Estimates, from a fitted model

Here, Mg0.92Cu0.08O has an ML-estimated optical dielectric constant of 3.04.
NaGaS2 datasheet
ML-estimated electronic dielectric constant (typ.): 4.3